A fitted model's guesses for real and hypothetical materials (not simulated directly).

At the ML-r²SCAN+rVV10 with HSE06 band edges level, a film of orthorhombic Ca2Ge(100) on rhombohedral KLuS2(10-14), fit 3 shows a valence-band edge of Ca2Ge above that of KLuS2 of 2.8 eV.

At the ML-r²SCAN+rVV10 with HSE06 band edges level, F-43m AlSb(111)B on Pmc21 ScAlN2(100) [wurtzite (11-20)] shows a valence-band edge of AlSb above that of ScAlN2 of 1.7 eV.

At the ML-HSE06 hybrid DFT level, Sc2Ti3Al2O12 (space group R-3) shows a total (electronic + ionic) dielectric constant of 26.

According to ML-r²SCAN+rVV10, amorphous ZrO2–ZnO (64 mol% ZrO2, 36 mol% ZnO) (remark: a learned potential made the glass) has a mass per unit volume of 5.5 g/cm3.

According to ML-r²SCAN+rVV10, a stack of two NaMo2O2Br6 monolayers (remark: this method failed a lab check) has a work of separation of 0.23 J m-2.

At the ML-r2SCAN meta-GGA level, amorphous Sb44Ta32Y24 oxynitride with 40% N (remark: a learned potential made the glass) shows a ΔE_f of -1.9 eV per atom.

According to ML-r2SCAN meta-GGA, YIn9BAs3S9 (space group Pnma) has a formation enthalpy of -0.7 eV per atom.

At the ML-r²SCAN+rVV10 level, Pb(111) on MoO3(100) (molybdite structure) (remark: this method failed a lab check) shows a work of separation of 0.6 J m-2.

According to ML-r2SCAN meta-GGA, an Yb contact to Ge(110) has a specific interface energy γ_i of -1.9 J m-2.

According to ML-r2SCAN meta-GGA, Ga3Dy(221) (space group No. 221) has an electron work function of 3.8 eV.

At the ML-r2SCAN meta-GGA level, MoBiCaLiS6 (space group No. 33) shows a shear modulus of 13 GPa.

According to ML-r²SCAN+rVV10, amorphous P0.62K0.38O1.38N0.24 (remark: a learned potential made the glass) has a Young's modulus of elasticity of 35 GPa.